Properties predicted by machine learning for materials that may not exist (not first-principles results).

We ran an ML model of a learned potential on amorphous As83Sr17 oxynitride with 22% N and found that its ρ is 4.10 g cm⁻³. When tetragonal GaAg2BO4 (space group I-4, tetragonal) is calculated with ML-r2SCAN (remark: without LO-TO splitting), the highest phonon wavenumber at q = 0 (without LO–TO splitting) is 915 cm-1. When the (210) surface of HfSeS3 (space group P21/c) is calculated with ML-r2SCAN+rVV10, the E_surf is 0.30 J/m². We ran ML-r2SCAN on monoclinic Pd2GeO (space group P2_1/c, monoclinic) and found that its ΔH_f is -0.72 eV per atom. When AgTaO3/La0.5Bi0.5In0.5Y0.5O3 on SrSnO3(001) is calculated with an ML model of a dielectric-dependent hybrid with spin–orbit coupling (remark: this method failed a lab check), the valence band step from La0.5Bi0.5In0.5Y0.5O3 to AgTaO3 is -0.17 eV. When V (110) on a PbF2 (111) (fluorite type) substrate is calculated with ML-r2SCAN+rVV10 (remark: this method failed a lab check), the interfacial work of separation is 1.86 J/m². When the (101) surface of orthorhombic ZnPtHf2 (space group Amm2, orthorhombic) is calculated with ML-r2SCAN, the work function Φ is 4.02 eV. When tetragonal AuBiS (space group I4/m, tetragonal) (for T = 300 K) is calculated with ML-r2SCAN, the isotopically pure lattice thermal conductivity is 1.42 W/(m K). When amorphous AlSe (atomic ratio Al:Se = 8:92) is calculated with ML-r2SCAN (remark: a learned potential made the glass), the static dielectric constant is 8.5. When amorphous Si–Mg–O–N (31.7 at.% Si, 6.5 at.% Mg, 45.8 at.% O and 16.1 at.% N) is calculated with ML-r2SCAN (remark: a learned potential made the glass), the formation energy per atom is -2.35 eV per atom. When a film of Au3Cu on GaN (0001) is calculated with ML-r2SCAN, the interfacial energy γ is 1.23 J/m². We ran ML-r2SCAN on CaZnMnCr3O8 (space group R3m) and found that its G is 64 GPa. When rhombohedral Mo7Ni2Sr3 (space group R-3m, rhombohedral) is calculated with ML-r2SCAN, the Drude plasma energy ħΩ_p is 3.43 eV. We ran ML-r2SCAN with HSE06 band edges on an oxygen vacancy in monoclinic In6ZnO15P2 (space group C2, monoclinic) (growth conditions most conducive to defect formation) (remark: further charges may be stable) and found that its formation energy with the Fermi level at midgap is -0.90 eV. We ran ML-r2SCAN+rVV10 on amorphous InGeAsTe (atomic ratio In:Ge:As:Te = 33:46:14:7) (remark: a learned potential made the glass) and found that its formation energy per atom is -0.03 eV per atom. We ran ML-r2SCAN on Ca3Hf on amorphous HfO2 (remark: a learned potential made the glass) and found that its unrelaxed work of adhesion is 3.02 J/m². When the KTaxSb1−xO3 (x = 0.5)/KNbO3 interface, strained to SrTiO3 (001) is calculated with an ML model of a dielectric-dependent hybrid with spin–orbit coupling (remark: this method failed a lab check), the conduction band step from KTa0.5Sb0.5O3 to KNbO3 is -1.97 eV. When tetragonal ScSiTaO6 (space group P4_2nm, tetragonal) is calculated with ML-r2SCAN, the static ε_r is 23.3. We ran ML-HSE06 on Zr2NbCo3Rh3Se18 (space group Imm2) and found that its estimated bandgap is 0.00 eV. When the Sb impurity in Rh at T = 550 K is calculated with ML-r2SCAN, the GB segregation free energy is -0.68 eV. We ran ML-HSE06 on monoclinic TaCo2Te3 (space group P2_1/m, monoclinic) and found that its estimated bandgap is 0.00 eV. When amorphous Y–Si–O–N (21.9 at.% Y, 19.4 at.% Si, 32.9 at.% O and 25.8 at.% N) is calculated with ML-r2SCAN+rVV10 (remark: a learned potential made the glass), the Young's modulus is 124 GPa. When amorphous GaAsTe (atomic ratio Ga:As:Te = 28:13:59) is calculated with ML-r2SCAN+rVV10 (remark: a learned potential made the glass), the ρ is 5.34 g cm⁻³. We ran ML-r2SCAN+rVV10 with HSE06 band edges on monolayer ZrSe2 on ZrSiTe (remark: this method failed a lab check) and found that its Schottky barrier to the conduction band is 0.28 eV.